Predictions of a model fitted to DFT (not calculations)

Be2Si2Sb3P (C2); ML-r²SCAN; highest longitudinal-optic (LO) polar mode frequency 547 cm⁻¹